Learned estimates of DFT results for materials that may not exist (not first-principles results)

Calculations on Tb2ZnS4 (Pnma) with ML-r²SCAN yield a static dielectric constant of 13.2.